Approximate values from a learned model:

We ran ML-DFT-r2SCAN on rhombohedral ErV6Sn12Ir2 [R3, #146] and found that its E_form is -0.18 eV per atom.

When tetragonal SrWO4 [I4_1/a, #88] is calculated with ML-DFT-r2SCAN, the E_form is -2.89 eV per atom.

We ran ML-r²SCAN with HSE06 band edges on carbon at the nitrogen position in orthorhombic BeSiN2 [Pna2_1, #33] (remark: further charges may be stable) and found that its acceptor ionization energy (−1/0) is 2.13 eV.

We ran ML-DFT-HSE06 on nitrogen at the selenium position in orthorhombic CsAs2Se3 [Pnma, #62] (remark: further charges may be stable) and found that its acceptor ionization energy (−1/0) is 0.63 eV.